{"compound": "rhombohedral LiPaN2", "space_group": "R-3m", "method": "ML-r²SCAN", "hole density of states mass [m_e]": 2.90}
{"compound": "orthorhombic Tl2Pd3USe6", "space_group": "Fmmm", "method": "ML-r²SCAN", "hole density of states mass [m_e]": 2.39}
{"compound": "trigonal NaTlAg2S2", "space_group": "P-3m1", "method": "ML-r2SCAN+rVV10", "hole density of states mass [m_e]": 1.44}
{"compound": "AgO2", "space_group": "P21/c", "method": "ML-HSE", "hole density of states mass [m_e]": 2.40}